ML-r2SCAN+rVV10 predicts that monolayer PtSe2 on TiN(110) has a W_ad (unrelaxed) of 1.72 J/m^2.
ML-r2SCAN+rVV10 gives monolayer phosphorene contacted by NbSe2 a W_ad (unrelaxed) of 0.31 J/m^2.
ML-r2SCAN+rVV10 gives monolayer PtSe2 on WSi2(110) a W_ad (unrelaxed) of 1.24 J/m^2.
ML-r2SCAN+rVV10 predicts that monolayer InSe contacted by Ag (111) has a W_ad (unrelaxed) of 0.59 J/m^2.